formula & functional & remark & result \\
\hline
PbGe$_{0.75}$Ti$_{0.25}$O$_3$–CaTi$_{0.25}$Hf$_{0.75}$O$_3$ heterointerface, coherently strained to (001)-oriented LSAT & an ML model of a dielectric-dependent hybrid + spin-orbit coupling & this method failed a lab check & barrier height for electrons going from PbTi$_{0.25}$Ge$_{0.75}$O$_3$ to CaHf$_{0.75}$Ti$_{0.25}$O$_3$ 1.24 eV \\
potassium niobate–bismuth indate heterointerface, coherently strained to (001)-oriented BaHf$_{0.5}$Sn$_{0.5}$O$_3$ & an ML model of a dielectric-dependent hybrid + spin-orbit coupling & this method failed a lab check & barrier height for electrons going from KNbO$_3$ to BiInO$_3$ 1.12 eV \\
β-Ga$_{0.5}$Al$_{1.5}$O$_3$–β-In$_{0.5}$Al$_{1.5}$O$_3$ heterointerface, coherently strained to (001)-oriented β-Ga$_2$O$_3$ & an ML model of a dielectric-dependent hybrid + spin-orbit coupling & this method failed a lab check & barrier height for electrons going from β-Al$_{1.5}$Ga$_{0.5}$O$_3$ to β-Al$_{1.5}$In$_{0.5}$O$_3$ -0.44 eV \\
β-Lu$_{1.25}$Al$_{0.75}$O$_3$–β-Ga$_{0.75}$Al$_{1.25}$O$_3$ heterointerface, coherently strained to (001)-oriented β-Al$_{0.5}$In$_{0.25}$Ga$_{1.25}$O$_3$ & an ML model of a dielectric-dependent hybrid + spin-orbit coupling & this method failed a lab check & barrier height for electrons going from β-Al$_{0.75}$Lu$_{1.25}$O$_3$ to β-Al$_{1.25}$Ga$_{0.75}$O$_3$ -0.77 eV \\
PbSn$_{0.25}$Zr$_{0.75}$O$_3$–Y$_{0.5}$La$_{0.5}$LuO$_3$ heterointerface, coherently strained to (001)-oriented BaZr$_{0.75}$Hf$_{0.25}$O$_3$ & an ML model of a dielectric-dependent hybrid + spin-orbit coupling & this method failed a lab check & barrier height for electrons going from PbZr$_{0.75}$Sn$_{0.25}$O$_3$ to La$_{0.5}$Y$_{0.5}$LuO$_3$ 2.84 eV \\
β-Al1.25Ga0.75O3/β-Al0.75Ga1.25O3 on β-Al0.5In0.25Ga1.25O3(010) & an ML model of a dielectric-dependent hybrid + spin-orbit coupling & this method failed a lab check & barrier height for electrons going from β-Al$_{1.25}$Ga$_{0.75}$O$_3$ to β-Al$_{0.75}$Ga$_{1.25}$O$_3$ -0.52 eV \\
SrHf0.5Ti0.5O3/LaScO3 on AgNb0.75Sb0.25O3(001) & an ML model of a dielectric-dependent hybrid + spin-orbit coupling & this method failed a lab check & barrier height for electrons going from SrHf$_{0.5}$Ti$_{0.5}$O$_3$ to LaScO$_3$ 1.69 eV \\
BiSc0.5In0.5O3/Ba0.5Sr0.5TiO3 on Ba0.5Pb0.5Hf0.75Sn0.25O3(001) & an ML model of a dielectric-dependent hybrid + spin-orbit coupling & this method failed a lab check & barrier height for electrons going from BiSc$_{0.5}$In$_{0.5}$O$_3$ to Ba$_{0.5}$Sr$_{0.5}$TiO$_3$ -0.83 eV \\